Machine-learning estimates, not calculations

ML-estimated DFT-HSE06 gives interstitial Sb (Sb(i)) diffusion in zirconia (P2_1/c) (monoclinic, charge state +1) a migration barrier of 2.26 eV.
ML-estimated DFT-HSE06 predicts that a Ca–vacancy defect pair (Ca(Ga)–V(Ga)) in monoclinic gallium oxide has a binding energy (positive if they attract) (Fermi level at the conduction band's bottom) of -0.66 eV.
ML-predicted DFT-HSE06 predicts that a Be–Li defect pair (Be(i)–Li(i)) in silicon has a binding energy (positive if they attract) (Be_i(0) + Li_i(+1) → Be_i–Li_i(+1)) of 0.45 eV.
ML-DFT-HSE06 predicts that a Si–Sr defect pair (Si(In)–Sr(In)) in cubic indium oxide has a binding energy (positive if they attract) (Si_In(+1) + Sr_In(-1) → Si_In–Sr_In(0)) of 0.79 eV.